Machine-learning estimates, not calculations

{"compound": "θ-Al2O3", "space_group": "C2/m", "system": "nearest-neighbour pair of Ca at a site normally held by Al and a single C atom replacing O", "method": "estimated HSE06", "remark": "shallow levels aren't counted", "E_C − ε(+1/0) [eV]": 3.4}
{"compound": "m-HfO2", "system": "zirconium substituting for hafnium beside beryllium in place of one hafnium atom", "method": "ML-estimated HSE06", "remark": "shallow levels aren't counted", "+1/0 thermodynamic level below the CBM [eV]": 4.97}
{"compound": "alpha-quartz SiO2", "space_group": "P3221", "system": "nearest-neighbour configuration of the Cu_Si substitutional defect and a single Ga atom replacing Si", "method": "estimated HSE06", "remark": "shallow levels aren't counted", "CBM-referenced depth of ε(+1/0) [eV]": 7.54}